Estimates, from a fitted model

ML-estimated elastic constant C11 [gigapascals]:
CoCr₃: 325
TiW2: 346
YFe2Al2C: 253
rubidium silver bismuth chloride: 43.1
TiGeO4 (I41/amd): 346
Mn₂.₄₂Sc₀.₀₁Fe₀.₄₇Ca₀.₁₂Al₁.₉₈Si₃O₁₂: 307
Fe₀.₉₂Ni₁.₀₈ (#123): 259
AgCaCs₂Br₅: 33.5
Pb₃V₂MgO₉ (#221): 126
Cu₂.₉₄₉₂Al₀.₈₈₁₅I₀.₀₂₇₃Be₀.₁₄₂: 156
Pt₀.₃₂Ag₀.₆₈ (#225): 219
In₂ZnNb₆O₁₉: 248
Os3As (I-4): 441
Sn₃Fe₄Se₁₂: 48.5
BaLaAlO4: 183
Hf₀.₆₂Ta₀.₃₈: 168
BaCsF₃: 66
Co₄Gd₃Sb₁₃: 159
La₀.₅₉Ho₀.₄₁: 53
La2Nd3Bi6I3O15: 150
Ti₁₃Nd: 144
Fe₃Eu₅: 43.4
NiCr₂Ba₂Te₂O₁₂: 198
TbNaCs₂Br₆: 32.8